Estimates, from a fitted model

Each compound, then its ML-estimated bandgap [electron volts]
Al3BTeO9, 5.21
Zn5As5.4P0.6H18O30, 5.01
Yb2Te3, 0.86
TaErBa2O6, 4.46
CrAgS0.6Se1.4, 0.60
Cd0.98Mg0.02Te, 1.57
HfRb2Cl6, 5.25
Bi2CuCs4Cl12, 2.06
Cu1.91Co0.01O0.9N0.18, 2.34
Ni3Se2Br2O6, 3.00
C2Cl7CsO6, 3.73
orthorhombic CoSbSe [Pca21], 0.37
Y4BrCl3O4, 5.98
SrCoPdO4, 0.96
cubic LiMn0.46Ti1.54O4 [Fd-3m], 2.09
Cu0.5Ni0.5Ga2S4, 1.35
As2CoZrO6, 2.66
GaGeSe, 1.44
hexagonal NbKGe3O9 [P-6c2], 4.13
As0.21P0.79, 0.34
Pb0.9Ba0.1O, 2.36
Zn0.99Cd0.01Te, 2.26
Li3Bi3B2O12, 2.63
MnGa3DyS8, 2.64
FeGa2.31Al0.69, 0.33
NbS4, 1.31
NiCr2TmAsO8, 2.59
ZrLi18Ge2SO18, 5.92
Fe2ScLuS6, 0.74
SeAuF7, 3.35
ErPrO3, 5.28
CsPbTeO3F, 3.46